Machine-learning estimates for known or invented materials

Calculations on MgHf4Zr5 (space group P4/mmm) with ML-r²SCAN yield a B0 of 88 GPa.
With ML-r²SCAN, we obtain for Ti2VCo3SiAs6 (space group P2/m) a B0 of 136 GPa.